Estimates, from a fitted model

ML-estimated total thermal conductivity [W/m·K]
Mg2InSb3S8: 0.9
Sr<sub>0.5</sub>Ca<sub>0.5</sub>H<sub>2</sub>O<sub>2</sub>: 6.8
BaMg(GeO<sub>3</sub>)<sub>2</sub>: 2.7
GdAsCd: 1.7
Fe<sub>3</sub>Te<sub>4</sub>: 3.4
Bi<sub>2</sub>SeS<sub>2</sub>: 1.0
Ba<sub>3</sub>Si<sub>2</sub>Se<sub>7</sub> [No. 136]: 0.8
NaSn<sub>3</sub>P<sub>3</sub>: 2.2
NbCu3Se0.31S3.69: 3.2
CoSnSe: 3.4
Cs<sub>2</sub>ZrSeO<sub>6</sub> [No. 146]: 1.5
Ba<sub>3</sub>LaTaCd<sub>5</sub>O<sub>12</sub>: 1.1
Sc0.54Yb1.46Si2O7 [C2/m]: 3.9
NbAlPtO<sub>6</sub>: 7.7
Tl<sub>0.03</sub>Na<sub>2.97</sub>BS<sub>3</sub> [No. 15]: 1.3
MgSiN2Yb0.018Ho0.002O0.03: 18
Fe<sub>3</sub>PO: 4.7
Lu<sub>3</sub>PO<sub>7</sub>: 2.4
NaRbF [No. 36]: 31
TlAs: 3.9
CdNiSnMoP<sub>4</sub>: 6.3
Ca<sub>4</sub>Sb<sub>2</sub>Se [No. 122]: 1.3
Ca<sub>2.76</sub>Tm<sub>1.24</sub>Bi<sub>3</sub>: 1.4
Zn2Ge: 21
CaZnSrSb<sub>2</sub>: 1.3
Sm<sub>25</sub>P<sub>33</sub>Pt<sub>49</sub>: 8
FeTa<sub>4</sub>Se<sub>8</sub>: 2.0
WF: 15
NaAuSe: 1.2
NaYSn<sub>2</sub>O<sub>6</sub>: 3.8
CuCr<sub>1.67</sub>Sn<sub>0.33</sub>S<sub>4</sub>: 1.8
LiPSe<sub>2</sub> [No. 14]: 2.0